Compound; Symmetry; System; Method; Remark; Result
Na₄Li₂Te₃O₉; P1̄; -; ML-DFT (r2SCAN); -; ΔE_f -1.6 eV/atom
amorphous SiO2/HfO2 with an oxide layer of 75% Nd and 25% Be; -; -; ML-DFT (r2SCAN); "a learned potential made the glass; this method failed a lab check; the HfO2 is largely crystalline"; threshold voltage shift -0.46 V
1L-SnO contacted by Cu₃Au(111); -; -; ML-r2SCAN+rVV10 with HSE06 band edges; this method failed a lab check; E_c − E_F at the interface 1.5 eV
Sc₂TiVO₆ (scandium titanium vanadium oxide); C2/c; -; ML-r2SCAN+U and HSE06; -; ε_s 17
VMn₃ intermetallic; Fm3̄m; -; ML-OFR2; -; ΔE_f 0.0 eV/atom
Ca₃WO₆ (tricalcium tungstate); R3̄; interstitial H atom (Hᵢ); ML-hybrid DFT (HSE06); further charges may be stable; transition level ε(0/+1) measured from the VBM 3.8 eV
Ca in the Pt matrix (T = 700 K); -; -; ML-DFT (r2SCAN); -; Gibbs free energy of grain boundary segregation -0.8 eV
Ba5P4; Cmce; (001) surface, from the bulk band edges; ML-r2SCAN+rVV10; -; IP 2.0 eV
NbB3Pb6O11F4; P-1; -; ML-GW (G0W0@HSE06); -; predicted E_gap 5.2 eV
KH₂PO₂ (potassium phosphinate); Pnma; (0 0 1)-oriented surface, from the bulk band edges; ML-hybrid DFT (HSE06); -; IP 6.9 eV
CsGaSb₂ (cesium gallium antimonide); Cmme; -; ML-r2SCAN+rVV10; -; CBM effective mass 0.3 m0
BaCa₂Pd₈Sn₃ intermetallic; C2/m; -; ML-DFT (r2SCAN); -; bulk modulus K 80 GPa
ZrAu2; I4/mmm; (103) surface; ML-DFT (r2SCAN); -; surface energy 1.4 J/m²
ThGa intermetallic; Fm3̄m; -; ML-r2SCAN, quasi-harmonic to first order; -; r2SCAN-calculated average linear thermal expansivity at T = 300 K 10 10⁻⁶/K
Y3Ag4Ba2Si2; Immm; -; ML-DFT (r2SCAN); -; unscreened plasma frequency 2.2 eV
1L-GeS contacted by Ag(111); -; -; ML-r2SCAN+rVV10; -; ideal work of separation (unrelaxed) 0.8 J/m²
C8H8Cu3I3N6S; P-1; I on H's site; ML-hybrid DFT (HSE06); further charges may be stable; transition level ε(0/+1) measured from the VBM 0.5 eV
Tm₃SCl₂O₂F; P2₁/c; -; ML-DFT (r2SCAN); -; mean linear CTE at 300 K 12 10⁻⁶/K
WSi₂(001)/Ir(001) interface; -; -; ML-r2SCAN+rVV10; this method failed a lab check; interfacial cleavage energy 5.5 J/m²
amorphous Al58Mg30Zr12 oxide; -; -; ML-r2SCAN with HSE06's shift; "a learned potential made the glass; this method failed a lab check"; predicted Tauc optical gap 5.6 eV
C₂N₂S; Immm; S-on-N antisite defect (S_N); ML-hybrid DFT (HSE06); further charges may be stable; transition level ε(−1/0) measured from the VBM 2.8 eV
amorphous Sc16Si69Se15; -; -; ML-r2SCAN+rVV10; a learned potential made the glass; tensile modulus 79 GPa
KSr₂Nb₃O₁₀ (potassium strontium niobium oxide); P4/mmm; -; ML-DFT (r2SCAN); -; predicted E_gap 2.0 eV
Ac3Mg3Fe2Ga; P-62m; -; ML-DFT-PBEsol; -; predicted E_gap 0.0 eV
Mg₃CdBe₁₂S₁₆ (magnesium cadmium beryllium sulfide); I4̄m2; (1 1 6)-oriented surface; ML-DFT (r2SCAN); -; surface energy 0.7 J/m²
InGaSb (In fraction 0.4375)/Hg₀.₂₅Zn₀.₇₅S₀.₀₆₂₅Se₀.₉₃₇₅ heterostructure, pseudomorphic on CdSe₀.₅Te₀.₅(001); -; -; ML-HSE06+SOC; this method failed a lab check; CBO (second layer − the first layer) -0.5 eV
a-SiO₂/a-HfO₂ interface with La–Nb oxide interlayer (cation ratio 50:50, total cation dose 10.9×10¹⁴ cm⁻²); -; -; ML-DFT (r2SCAN); "a learned potential made the glass; this method failed a lab check; the HfO2 is largely crystalline"; threshold voltage shift -0.37 V
Sr₀.₅Pb₀.₅Zr₀.₂₅Ti₀.₇₅O₃/KNbO₃ heterostructure, pseudomorphic on SrHf₀.₇₅Ti₀.₂₅O₃(001); -; -; an ML model of a dielectric-dependent hybrid+SOC; this method failed a lab check; VBO (first layer − the second layer) 0.6 eV
Y₅Sn₃ intermetallic; P6₃/mcm; -; ML-DFT (r2SCAN); -; modulus of elasticity in shear 47 GPa
K₂AgGdBr₆ (potassium silver gadolinium bromide); R3̄; -; ML-r2SCAN+rVV10; -; bulk modulus K 21 GPa
Pt₄CuZn₃ intermetallic; I4/mmm; -; ML-DFT (r2SCAN); -; bulk modulus K 203 GPa
La12Sn2As3PSe6; C2/m; -; ML-r2SCAN+rVV10; -; ΔE_f -1.9 eV/atom